Learned estimates of DFT results:

ML-r²SCAN run on monoclinic N6 Zn1 in C2 finished: shear modulus = 8.1 GPa
ML-r²SCAN run on (20-21) trigonal Ag3 Ni3 Zn7 Zr1 surface in P-3m1 finished: work function = 4.28 eV
ML-r²SCAN+rVV10 with HSE06 band edges run on orthorhombic As1 Cd1 P1 Sn1 in I2_12_12_1, Cd monovacancy (VCd), growth conditions most conducive to defect formation (remark: further charges may be stable) finished: formation energy with Fermi level in mid gap = 2.02 eV
ML-DD-r²SCANH with spin-orbit coupling run on ZnAt2 in P42/nmc finished: predicted band gap = 2.42 eV
ML-HSE run on orthorhombic Ag3 As1 S4 in Pmn2_1, antisite As on the S sublattice (AsS) (remark: further charges may be stable) finished: transition level above valence band (+1/0) = 0.28 eV
ML-r²SCAN run on InP(001) covered by MoN finished: interface energy = -2.30 J/m²
ML-r²SCAN+rVV10 run on a-B67H9N18Ti6 (density 2.452 g/cm³) (remark: a learned potential made the glass) finished: Young's modulus = 317 GPa
ML-r²SCAN run on (21-31) hexagonal Ag1 Mg5 surface in P-62m finished: surface energy = 0.79 J/m2
ML-r²SCAN run on amorphous Fe28Co37B18Si17 (remark: a learned potential made the glass) finished: density = 7.21 g/cm³
an ML model of the study of a defect (r²SCAN, against HSE06's band edges) run on ZnSnN2 in Pna21, Li on Zn's site (remark: further charges may be stable) finished: defect's formation energy in mid-gap, under the growth that favours it = 1.72 eV
ML-r²SCAN with HSE06 band edges run on tetragonal Be1 C1 N2 in I-42d, Ni replacing Be (NiBe) (remark: further charges may be stable) finished: transition level above valence band (0/-1) = 3.52 eV
ML-r²SCAN run on RuAl on AlGaN2(0001) finished: interface energy = 2.17 J/m²
ML-r²SCAN run on AlP(001) covered by PdIn finished: interface energy = 0.97 J/m²
ML-r²SCAN run on cubic As3 Be4 Co6 Ni2 Si1 in Pn-3m finished: shear modulus = 86 GPa
ML-r²SCAN+rVV10 run on (011) orthorhombic Bi3 Pd1 Rh2 Sb4 Zr2 surface in Pmmn finished: surface energy = 1.06 J/m2
ML-HSE06 + spin-orbit coupling run on SiGe (Ge fraction 0.84375)/SiGe (Ge fraction 0.125) interface, pseudomorphic on Si0.5Ge0.5(001) (remark: this method failed a lab check) finished: electron barrier from the first layer into the second = -0.54 eV
ML-r²SCAN run on Cs2Ca2Be3F12 in P213 finished: electronic permittivity by r2SCAN = 2.00
ML-r²SCAN+rVV10 run on (0001) trigonal K2 O3 Se1 surface in P-3 finished: ionization energy = 4.29 eV
ML-PBEsol + spin-orbit coupling run on OPt4In in F-43m finished: phonon-limited resistivity at 300 K = 56 μΩ cm
ML-HSE06 on a learned potential's paths run on cubic Zn2Ti3O8, O vacancy (V_O) diffusion, ion charge: -2, path: the easiest finished: migration barrier = 0.91 eV
ML-r²SCAN+rVV10 run on tetragonal Bi1 Te3 Zr4 in I4/mmm finished: shear modulus = 37.4 GPa
ML-r²SCAN+rVV10 with HSE06 band edges run on Pt(001)/SrF2(111) (fluorite structure) interface finished: electron barrier = 4.63 eV
ML-GGA-PBEsol run on orthorhombic Al1 Cu6 Ga1 in Pmm2 finished: shear modulus = 53 GPa
ML-r²SCAN+rVV10 run on CsMgSe2Te in P-1, (001) surface finished: ionization energy = 3.93 eV
ML-r²SCAN+rVV10 run on a-B36Co10H36Si18 (density 2.212 g/cm³) (remark: a learned potential made the glass) finished: formation energy = 0.13 eV/atom
ML-r²SCAN+rVV10 run on Nb2MnSe6 in bilayer form (remark: this method failed a lab check) finished: work of separation = 0.350 J/m²
an ML model of the study of adsorption in HSE06 (starting from r²SCAN's structures) run on (114) tetragonal Cu3 Ga1 surface in P4/mmm finished: adsorption energy of H by HSE06 = -0.25 eV
ML-r²SCAN run on a-La0.56Pb0.39Zr0.05O1.33 (remark: a learned potential made the glass) finished: static dielectric constant = 22.2
ML-HSE run on amorphous Sc24Sb13Se63 (remark: a learned potential made the glass) finished: predicted gap without tail states = 2.26 eV
ML-r²SCANh run on rhombohedral Cd1 O3 Ti1 in R-3 finished: energy of formation = -2.56 eV/atom
ML-HSE run on Ca5V3O12 in P212121, F on O's site (remark: further charges may be stable) finished: transition level above valence band (+1/0) = 1.07 eV
ML-r²SCAN run on Pd2RuAuF10 in P-1 finished: shear modulus = 11.6 GPa